Machine-learning estimates, not calculations

formula & space group & case & method & result \\
\hline
HfZrO4 & Pc & Ca on Hf's site next to Re on Zr's site, an ordered alloy & estimated HSE06 hybrid DFT & binding energy of the complex for E$_{F}$ = E$_{v}$ + E$_{g}$/2 (energy released on pairing) 0.85 eV \\
rutile SnO2 & P42/mnm & Cd on Sn's site next to interstitial Li & ML-HSE06 hybrid DFT & binding energy of the complex for (Cd$_{Sn}$–Li$_{i}$)$^{0}$ from Cd$_{Sn}^{1-}$ + Li$_{i}^{1+}$ (energy released on pairing) 0.87 eV \\
InGaZnO$_{4}$ (IGZO) & P2/m, No. 10 & nearest-neighbor P$_{Ga}$–Hf$_{Ga}$ pair, atomically ordered alloy & surrogate HSE06 hybrid DFT & binding energy of the complex for (Hf$_{Ga}$–P$_{Ga}$)$^{1+}$ from Hf$_{Ga}^{1+}$ + P$_{Ga}^{0}$ (energy released on pairing) 0.37 eV \\
hexagonal boron nitride & - & substitutional S on the N site neighboring substitutional Zn on the B site & ML-predicted HSE06 hybrid DFT & binding energy of the complex for (S$_{N}$–Zn$_{B}$)$^{0}$ from S$_{N}^{1+}$ + Zn$_{B}^{1-}$ (energy released on pairing) 1.77 eV \\
beta-Si3N4 & P63/m & La on Si's site next to O on N's site & ML-predicted HSE06 hybrid DFT & binding energy of the complex for (La$_{Si}$–O$_{N}$)$^{4-}$ from La$_{Si}^{1-}$ + O$_{N}^{3-}$ (energy released on pairing) -0.35 eV \\
bixbyite indium oxide & Ia$\bar{3}$, No. 206 & nearest-neighbor N$_{i}$–F$_{i}$ pair & surrogate HSE06 hybrid DFT & binding energy of the complex for (F$_{i}$–N$_{i}$)$^{0}$ from F$_{i}^{1-}$ + N$_{i}^{1+}$ (energy released on pairing) 0.84 eV \\
cubic diamond (carbon) & - & vanadium at an interstitial site next to vanadium at an interstitial site & ML-predicted HSE06 hybrid DFT & binding energy of the complex for p-type limit, E$_{F}$ = E$_{v}$ (energy released on pairing) -1.64 eV \\
monoclinic hafnium oxide & P2$_{1}$/c, No. 14 & nearest-neighbor F$_{O}$–B$_{Hf}$ pair & ML-HSE06 hybrid DFT & binding energy of the complex for neutral defects (energy released on pairing) 5.4 eV \\
beta-gallium oxide & C2/m, No. 12 & vanadium at an interstitial site next to C at an interstitial site & surrogate HSE06 hybrid DFT & binding energy of the complex for (C$_{i}$–vanadium$_{i}$)$^{2+}$ from C$_{i}^{1+}$ + vanadium$_{i}^{1+}$ (energy released on pairing) 0.53 eV \\
wurtzite zinc oxide & P6$_{3}$mc, No. 186 & nearest-neighbor S$_{O}$–As$_{O}$ pair & ML-predicted HSE06 hybrid DFT & binding energy of the complex for (As$_{O}$–S$_{O}$)$^{0}$ from As$_{O}^{0}$ + S$_{O}^{0}$ (energy released on pairing) 0.33 eV \\
diamond-cubic germanium & Fd$\bar{3}$m, No. 227 & nearest-neighbor Be$_{i}$–In$_{Ge}$ pair & ML-HSE06 hybrid DFT & binding energy of the complex for (In$_{Ge}$–Be$_{i}$)$^{1-}$ from In$_{Ge}^{1-}$ + Be$_{i}^{0}$ (energy released on pairing) 0.25 eV \\
alpha-gallium nitride & - & nearest-neighbor N$_{i}$–Cd$_{Ga}$ pair & ML-estimated HSE06 hybrid DFT & binding energy of the complex for neutral defects (energy released on pairing) 2.36 eV \\
wurtzite AlN & P63mc & Ge on Al's site next to Mo on Al's site & ML-HSE06 hybrid DFT & binding energy of the complex for (Ge$_{Al}$–Mo$_{Al}$)$^{2-}$ from Ge$_{Al}^{1-}$ + Mo$_{Al}^{1-}$ (energy released on pairing) 0.52 eV \\
alpha-quartz silica & P3$_{2}$21, No. 154 & nearest-neighbor Zn$_{Si}$–Sc$_{Si}$ pair & ML-HSE06 hybrid DFT & binding energy of the complex for (Sc$_{Si}$–Zn$_{Si}$)$^{2-}$ from Sc$_{Si}^{1-}$ + Zn$_{Si}^{1-}$ (energy released on pairing) -0.17 eV \\
zincblende Si$_{0.5}$Ge$_{0.5}$ & - & nearest-neighbor P$_{Si}$–Na$_{Si}$ pair, atomically ordered alloy & ML-predicted HSE06 hybrid DFT & binding energy of the complex for n-type limit, E$_{F}$ = E$_{c}$ (energy released on pairing) 0.94 eV \\
2H-tungsten disulfide & - & nearest-neighbor N$_{i}$–Ti$_{W}$ pair & ML-predicted HSE06 hybrid DFT & binding energy of the complex for (Ti$_{W}$–N$_{i}$)$^{1-}$ from Ti$_{W}^{1-}$ + N$_{i}^{0}$ (energy released on pairing) 1.31 eV \\
monoclinic zirconia & - & nearest-neighbor Co$_{i}$–V$_{O}$ pair & ML-predicted HSE06 hybrid DFT & binding energy of the complex for (V$_{O}$–Co$_{i}$)$^{1+}$ from V$_{O}^{1+}$ + Co$_{i}^{0}$ (energy released on pairing) 1.01 eV \\
CuAu-I ordered In$_{0.5}$Ga$_{0.5}$As & - & nearest-neighbor Si$_{Ga}$–Li$_{Ga}$ pair, atomically ordered alloy & ML-predicted HSE06 hybrid DFT & binding energy of the complex for neutral defects (energy released on pairing) 1 eV \\
zincblende gallium arsenide & F$\bar{4}$3m, No. 216 & nearest-neighbor V$_{Ga}$–Hf$_{Ga}$ pair & ML-estimated HSE06 hybrid DFT & binding energy of the complex for neutral defects (energy released on pairing) 1.64 eV \\
rhombohedral lanthanum aluminate & - & nearest-neighbor V$_{La}$–P$_{La}$ pair & ML-estimated HSE06 hybrid DFT & binding energy of the complex for neutral defects (energy released on pairing) 6.41 eV \\
diamond cubic Si & Fd-3m & Zn on Si's site next to interstitial N & estimated HSE06 hybrid DFT & binding energy of the complex for E$_{F}$ = E$_{v}$ + E$_{g}$/2 (energy released on pairing) 1.57 eV \\
corundum (alumina) & - & nearest-neighbor K$_{i}$–Sn$_{Al}$ pair & surrogate HSE06 hybrid DFT & binding energy of the complex for (Sn$_{Al}$–K$_{i}$)$^{2+}$ from Sn$_{Al}^{1+}$ + K$_{i}^{1+}$ (energy released on pairing) -0.32 eV \\
beta-silicon carbide & - & nearest-neighbor O$_{i}$–Ge$_{C}$ pair & ML-estimated HSE06 hybrid DFT & binding energy of the complex for (Ge$_{C}$–O$_{i}$)$^{0}$ from Ge$_{C}^{0}$ + O$_{i}^{0}$ (energy released on pairing) -0.08 eV \\
2H-MoS2 & P63/mmc & interstitial Cl next to interstitial Co & ML-HSE06 hybrid DFT & binding energy of the complex for (Cl$_{i}$–Co$_{i}$)$^{1+}$ from Cl$_{i}^{0}$ + Co$_{i}^{1+}$ (energy released on pairing) 0.29 eV \\
zinc-blende AlAs & F-43m & Zn on Al's site next to interstitial H & surrogate HSE06 hybrid DFT & binding energy of the complex for neutral defects (energy released on pairing) 2.37 eV \\
HfSiO4 & I41/amd & Be on Si's site next to Sc on Hf's site & surrogate HSE06 hybrid DFT & binding energy of the complex for neutral defects (energy released on pairing) 0.92 eV \\
zircon (ZrSiO$_{4}$) & - & nearest-neighbor Na$_{i}$–Fe$_{i}$ pair & ML-predicted HSE06 hybrid DFT & binding energy of the complex for (Fe$_{i}$–Na$_{i}$)$^{2+}$ from Fe$_{i}^{1+}$ + Na$_{i}^{1+}$ (energy released on pairing) -0.24 eV \\
cubic Sc2O3 & Ia-3 & Mo on Sc's site next to interstitial Cu & ML-estimated HSE06 hybrid DFT & binding energy of the complex for neutral defects (energy released on pairing) 1.17 eV \\
hexagonal lanthanum oxide & - & nearest-neighbor Ni$_{i}$–Si$_{La}$ pair & surrogate HSE06 hybrid DFT & binding energy of the complex for (Si$_{La}$–Ni$_{i}$)$^{2+}$ from Si$_{La}^{1+}$ + Ni$_{i}^{1+}$ (energy released on pairing) 0.73 eV \\
cubic yttrium oxide & - & nearest-neighbor Na$_{Y}$–La$_{Y}$ pair & surrogate HSE06 hybrid DFT & binding energy of the complex for n-type limit, E$_{F}$ = E$_{c}$ (energy released on pairing) 0.03 eV \\
zinc-blende ZnS & - & substitutional K on the Zn site neighboring substitutional Ti on the Zn site & ML-HSE06 hybrid DFT & binding energy of the complex for (K$_{Zn}$–Ti$_{Zn}$)$^{1+}$ from K$_{Zn}^{1-}$ + Ti$_{Zn}^{2+}$ (energy released on pairing) 1.07 eV \\
α-quartz germanium dioxide & P3$_{1}$21, No. 152 & nearest-neighbor N$_{O}$–Ca$_{Ge}$ pair & surrogate HSE06 hybrid DFT & binding energy of the complex for (Ca$_{Ge}$–N$_{O}$)$^{3-}$ from Ca$_{Ge}^{2-}$ + N$_{O}^{1-}$ (energy released on pairing) -1.84 eV \\